Please note that all values here are machine-learned estimates of the indicated method's results, not actual calculations or measurements. Some random noise has been added.

The ML-estimated HSE06 data give the neutral-state binding energy for substitutional Te on the O site and the Zn-on-Cu substitution in adjacent positions in the cuprite Cu2O lattice as about -0.15 eV.
Estimated pair binding energy (neutral charge states, negative if unbound) for a complex of a single Zn interstitial and substitutional Sc on the Al site at nearest-neighbour separation in Al2O3 (R-3c) (ML-estimated HSE06): 1.26 eV.
ML-estimated r2SCAN predicts the relaxed adhesion energy (work per area to split the interface, minimized over which surface keeps the impurity) for a layer of Ag(111) on a substrate of N-ended Ta2N(-12-11) (ε-Fe2N structure) with 8.8 atoms of Cr per square nanometre sandwiched between them (remark: not checked against measurements) to be about 2.56 J/m2.
The ML-estimated HSE06 data give the defect-pair binding energy (all species neutral, positive for attraction) for the first-neighbour pair formed by H occupying one O site and P at a site normally held by O in ZrO2 as 0.4 eV.
With exchange and correlation described by ML-estimated HSE06, the pair binding energy (energy of the isolated neutral defects minus that of the neutral pair) for one Pt atom in an interstitial position immediately neighbouring interstitial Ta in SiGe (F-43m) is 0.9 eV.
The relaxed work of separation that ML-estimated r2SCAN assigns to an overlayer of Cd(0001) on β-YF3-type YF3(010) with O impurities at 6.0e14 cm⁻² at the buried interface (remark: not checked against measurements) is about 0.71 J/m².
For one Re atom in place of a host Ge atom as a nearest neighbour of an interstitial Mn atom in SiGe, ML-estimated HSE06 gives the pair dissociation energy (energy needed to split the neutral pair into isolated neutral defects) as about 1.5 eV.
The ML-estimated HSE06 number for the total binding energy (fully separated minus clustered, neutral charge states throughout) of a dopant-vacancy complex of composition SbZnV in silicon is 3.1 eV.
The ML-estimated HSE06 result for the association energy (energy released on pairing, with all species neutral) of the nearest-neighbour pair of Nb occupying one Si site and the Ag_i defect in silicon is about 2.7 eV.
The relaxed separation energy per unit area for the interface between W(110) and CuAl2-type Ta2B(101) containing 1.0e15 H atoms per square centimetre (remark: not checked against measurements), according to ML-estimated r2SCAN, is 3.3 J/m².
As for an overlayer of Ba(110) on Co2Si-type Ni2Si(210) with Ti at a coverage of 1.57 ML at the buried interface (remark: this method has passed no lab check, and failed one on pairs that react), the relaxed work of separation with ML-estimated r2SCAN+rVV10 comes out at 1.6 J/m².
Applied to delafossite-type PtCoO2(11-20) covered first with 3/4 ML of B and then with Pd(111) (remark: this method has passed no lab check, and failed one on pairs that react), ML-estimated r2SCAN+rVV10 gives the relaxed separation work as about 3.0 J/m2.
In the ML-estimated HSE06 description of a pair of adjacent defects in hexagonal La2O3 comprising an interstitial Co atom and a single N atom replacing O, the complex binding energy (sum of the two neutral formation energies minus that of the neutral pair) is 3.6 eV.
The segregation energy per atom (most stable interface position minus a position inside the semiconductor) for a substitutional Be atom at the interface between Na and Si(110) (remark: an idealized interface), according to ML-estimated r2SCAN, is about -1.0 eV.
